Sr3CoRu2O9 [P-3m1] / ML-r2SCAN+U / mean electron effective mass: 3.8 electron masses
NiSi₃P₄(101)/Sb₂Te₃(0001) interface / ML-r2SCAN+rVV10 (remark: this method failed a lab check) / work of separation: 0.47 J/m²
ruthenium containing dissolved gallium at 750 kelvin / ML-r2SCAN / free energy of segregation to grain boundaries: -0.53 eV
K₂CN₂ [C2/m, No. 12] / ML-r2SCAN (remark: without LO-TO splitting) / highest zone-center phonon frequency: 2036 cm⁻¹